Output of a DFT surrogate for materials that may not exist (not simulated directly)

Formula & Space group & Case & Method & Result \\
\hline
La$_3$YCo & #12 & (10-1)-oriented surface & an ML model of the study of adsorption in HSE06 (starting from r²SCAN's structures) & adsorption energy E$_{ads}$ of OH calculated with the HSE06 hybrid functional -2.3 eV \\
Li$_4$Pu$_3$ZrS$_8$ & #166 & (0001)-oriented surface & an ML model of the study of adsorption in HSE06 (starting from r²SCAN's structures) & H adsorption energy (HSE06) 0.4 eV \\
MnZr$_{27}$Te$_{26}$ & #187 & (11-22)-oriented surface & an ML model of the study of adsorption in HSE06 (starting from r²SCAN's structures) & H adsorption energy (HSE06) -1.1 eV \\
Ni$_2$B & #140 & (211)-oriented surface & ML-RPBE & RPBE E$_{ad}$(OH) -0.3 eV \\
Au$_3$WMo$_2$B$_4$ & #38 & (122)-oriented surface & an ML model of the study of adsorption in HSE06 (starting from r²SCAN's structures) & adsorption energy E$_{ads}$ of CO calculated with the HSE06 hybrid functional -1.7 eV \\
Sc$_2$Ta$_4$MnNb$_8$S$_{24}$ & #44 & (211)-oriented surface & ML-RPBE & H adsorption energy (RPBE) -0.3 eV \\
KLiMnAs2O6(1 0 0) slab & No. 4 & - & ML-DFT-r2SCAN & r2SCAN-calculated adsorption energy E$_{ads}$ for CO -0.2 eV \\
CoFeGa2 & P21 & (100) surface & ML-DFT-r2SCAN & hydrogen adsorption energy calculated with the r²SCAN functional -0.2 eV \\
ScGaTe$_3$ & #36 & (010)-oriented surface & ML-RPBE & RPBE E$_{ad}$(OOH) 4.4 eV \\
Y$_2$InN$_3$ & #71 & (015)-oriented surface & an ML model of the study of adsorption in HSE06 (starting from r²SCAN's structures) & adsorption energy E$_{ads}$ of CO calculated with the HSE06 hybrid functional -1.3 eV \\
HfTa$_2$Ge$_2$ & #127 & (211)-oriented surface & ML-DFT-r2SCAN & fluorine adsorption energy calculated with the r²SCAN functional -2.7 eV \\
Pt$_3$Cu & #194 & (0001)-oriented surface & ML-DFT-r2SCAN & hydrogen adsorption energy calculated with the r²SCAN functional -0.6 eV \\
GaAgSe$_2$ & #115 & (112)-oriented surface & an ML model of the study of adsorption in HSE06+D4 (starting from r²SCAN+rVV10's structures) & adsorption energy ΔE_O calculated with HSE06+D4 1.8 eV \\
Ru3Rh4In & I4/mmm & (411) surface & an ML model of the study of adsorption in HSE06 (starting from r²SCAN's structures) & H adsorption energy (HSE06) -0.8 eV \\
VFe$_3$ & #221 & (111)-oriented surface & ML-BEEF-vdW, on RPBE's structures & H adsorption energy (BEEF-vdW) -0.7 eV \\
Mn$_4$Se & #114 & (112)-oriented surface & an ML model of the study of adsorption in HSE06 (starting from r²SCAN's structures) & C adsorption energy (HSE06) 1.9 eV \\